Estimates for ideal, clean interfaces

[surrogate r2SCAN+rVV10] antifluorite Rh2P(111)/CsCl-type PrMg(100): work of separation = 3 J/m²
[surrogate r2SCAN+rVV10] cubic ScB12(110)/tetragonal TiGa3(001): work of separation = 3.6 J/m²
[surrogate r2SCAN+rVV10] P42/nmc HfO2(001) on Fm-3m RbCl(100): work of separation = 0.3 J/m²
[surrogate r2SCAN+rVV10] B1 ThSe(100)/orthorhombic AlO2H(100) (remark: this method failed a lab check: work of separation): work of separation = 0.8 J/m²